Estimated by a model fitted to DFT

Pnnm CaCl2(100) on I-42d CuInS2(110) by surrogate r2SCAN+rVV10 => W_sep 0.3 J/m2
NaTaO3 (120) with a Pb (001) overlayer by surrogate r2SCAN+rVV10 (remark: this method failed a lab check: a work of adhesion's change between two substrates) => W_sep 0.4 J/m2